Estimates, from a fitted model

Columns: ML-estimated atomic volume [Å³]; ML-estimated melting point [kelvin]
Ho2SnSeO4 15.2 1959
VBaHPbO5 15.1 1162
ZnPH4ClO3 12.1 599
LiHfON 11.0 2354
SmRe4Si2 16.2 2454
LiSm3O4 13.8 2243
Ca3MnCoS6 21 1474
Na9Si4 26 833
LaAu2In 23 1452
PbGa 26 391
Eu2Ge2O7 13.5 1757
Na3Tl2VSi4O12 14.1 1245
K2Ga7 24 748
Er3RhC4 13.5 2175
HHgIO4 14.2 604
CrCoC12NO8Cl2 17.2 845
SZnB3H12 10.4 356
MgP2Y 21 1776
Bi2Cr3C15N15 18.3 694
MgAl4Co 15.9 1203
Ce0.95Gd0.05O2 13.3 2806
Cu2Sb9P3S9F2 24 755
CsBCl4 30 448
CrHP2O7·3H2O 9.6 754